Properties predicted by machine learning for known or invented materials

| Formula | Symmetry | Case | Method | Remark | Result |
|---|---|---|---|---|---|
| MgZrRhAl | F-43m | neutral V_Rh, at the Rh-rich extreme | ML-DFT (r2SCAN) | - | defect formation enthalpy ΔH_f 3.65 eV |
| In0.5625Al0.375Ga0.0625As/In0.1875Al0.8125As0.4375P0.5625 heterostructure on GaSb(110) | - | - | ML-HSE06+SOC | this method failed a lab check | valence-band offset (first layer minus the second layer) 0.19 eV |
| Li6NbTe4I3 | R3 | I_Nb, at the chemical potential limit most favorable to the defect | ML-r2SCAN with HSE06 band edges | further charges may be stable | midgap formation energy 2.26 eV |
| WIr2 | P3m1 | - | ML-DFT (r2SCAN) | - | intrinsic resistivity at 300 K 17.2 μΩ·cm |
| Mg4Zn3Sb | I4/mmm | - | ML-DFT (r2SCAN) | - | intrinsic resistivity at 300 K 13.2 μΩ·cm |
| Zn0.5625Mg0.4375Se0.9375Te0.0625/InxAl1−xAs (x = 0.8125) heterostructure on InP(001) | - | - | ML-HSE06+SOC | this method failed a lab check | conduction-band offset (second layer minus the first layer) -0.66 eV |
| LiSiO(OH)3 | Pc | - | ML-DFT (r2SCAN) | - | shear modulus of elasticity 27.0 GPa |
| VPd3 in contact with AlP (001) | - | - | ML-DFT (r2SCAN) | - | interfacial energy per unit area (γ_int) 0.28 J m⁻² |
| Ca2Yb3Pt37Au10 | Cm | - | ML-DFT (r2SCAN) | - | heat of formation -0.34 eV/atom |
| ThMnTe3 | Pnma | V_Te | ML-r2SCAN+rVV10 with HSE06 band edges | further charges may be stable | (+/0) charge transition level above the VBM 0.61 eV |
| Mg6Si2Ge | P-3m1 | - | ML-DFT (r2SCAN) | - | electron effective mass m* 0.28 m_0 |
| interface between In (101) and corundum-type Ga2O3 (01−12) | - | - | ML-r2SCAN+rVV10 with HSE06 band edges | - | barrier height Φ_Bn 0.91 eV |